ML estimates:

Formula  Space group  Case  Functional  Remark  Result
Ni2As  Pmn21  -  ML-r2SCAN meta-GGA  -  plasma frequency ω$_{p}$ 3.30 eV
Li$_{3}$Sb (100) (Fm$\bar{3}$m)/ScAlN$_{2}$ (110) (Pmc2$_{1}$) [wurtzite (10-10)] heterojunction  -  -  ML-r²SCAN+rVV10 with HSE06 band edges  -  barrier height for holes going from Li$_{3}$Sb to ScAlN$_{2}$ 2.59 eV
KO$_{6}$Rh$_{3}$ (111) surface  Cmcm  -  ML-RPBE  -  adsorption energy of atomic chlorine at the GGA-RPBE level -0.58 eV
In$_{2}$Te$_{3}$  C2/m  $\mathrm{Te_{In}}$  ML-HSE06 hybrid DFT  further charges may be stable  transition level ε(+/0) measured from the VBM 0.45 eV
RuAl(110) on Y2Si2O7(111) (thortveitite structure)  -  -  ML-r²SCAN+rVV10 with HSE06 band edges  -  n-type Schottky barrier 2.41 eV
Au$_{4}$Mg$_{7}$Sc$_{3}$ (100) surface  C2/m  -  ML-r2SCAN meta-GGA  -  workfunction 3.39 eV
O$_{4}$TiZr (010) surface  Cmmm  -  ML-r2SCAN meta-GGA  -  ionisation energy 7.46 eV
C$_{5}$CrTa$_{5}$W (001) surface  P4/nmm  -  ML-r2SCAN meta-GGA  -  surface energy per unit area 1.64 J/m2
Cs3KLaY3S8  R-3m  at 300 K  ML-r²SCAN+rVV10  -  κ$_{lat}$ without phonon-isotope scattering 2.77 W/mK
Cu  -  Ge at infinite dilution  ML-r2SCAN meta-GGA  -  solution energy E$_{sol}$ (elemental solute reference) 0.05 eV
In$_{0.1875}$Al$_{0.75}$Ga$_{0.0625}$As$_{0.1875}$P$_{0.8125}$–ZnS$_{1-x}$Te$_{x}$ (x = 0.4375) heterointerface (substrate: Ge(110))  -  -  ML-HSE06+SOC  this method failed a lab check  barrier height for holes going from In$_{0.1875}$Al$_{0.75}$Ga$_{0.0625}$As$_{0.1875}$P$_{0.8125}$ to ZnS$_{0.5625}$Te$_{0.4375}$ -0.12 eV
amorphous Al50Y35Ta15 oxynitride with 18% N  -  -  ML-HSE06 hybrid DFT  a learned potential made the glass  estimated electronic band gap taking tail states into account 4.21 eV